ML-PBE0 predicts that SrPrGaTiO6 (F-43m) (remark: without LO-TO splitting) has a highest zone-center phonon of 809 cm-1. ML-r2SCAN+U+rVV10 gives HfFeBr6 (No. 15) (remark: without LO-TO splitting) a highest zone-center phonon of 240 cm-1. ML-r²SCAN predicts that Co2Al2Y3 (No. 71) (remark: without LO-TO splitting) has a highest zone-center phonon of 327 cm-1. ML-r²SCAN predicts that ZnSrO2 (No. 62) (remark: without LO-TO splitting) has a highest zone-center phonon of 616 cm-1. ML-r²SCAN predicts that Bi2In4O9 (Pbam) (remark: without LO-TO splitting) has a highest zone-center phonon of 718 cm-1. ML-r²SCAN gives AlZnPS (No. 160) (remark: without LO-TO splitting) a highest zone-center phonon of 452 cm-1. ML-r²SCAN predicts that Bi6MoO12 (R-3) (remark: without LO-TO splitting) has a highest zone-center phonon of 767 cm-1. ML-r²SCAN gives CuSO4 (No. 2) (remark: without LO-TO splitting) a highest zone-center phonon of 1234 cm-1. ML-r2SCAN+rVV10 predicts that AlBeCuO3 (No. 97) (remark: without LO-TO splitting) has a highest zone-center phonon of 919 cm-1. ML-r²SCAN predicts that PdMg2O4 (No. 65) (remark: without LO-TO splitting) has a highest zone-center phonon of 612 cm-1. ML-r²SCAN predicts that BiNiY3S7 (No. 173) (remark: without LO-TO splitting) has a highest zone-center phonon of 347 cm-1. ML-r2SCAN+U gives SbRePO4F2 (No. 2) (remark: without LO-TO splitting) a highest zone-center phonon of 1145 cm-1. ML-r2SCAN+U gives AgSbO3 (No. 2) (remark: without LO-TO splitting) a highest zone-center phonon of 712 cm-1. ML-r2SCANh predicts that Ti4Sm8O14Te5S (No. 141) (remark: without LO-TO splitting) has a highest zone-center phonon of 818 cm-1. ML-r2SCAN+U predicts that Nd2CoS2O14Cr2 (No. 2) (remark: without LO-TO splitting) has a highest zone-center phonon of 1135 cm-1. ML-PBEsol+U gives Li4AlIn2Sb3O14 (C2) (remark: without LO-TO splitting) a highest zone-center phonon of 748 cm-1.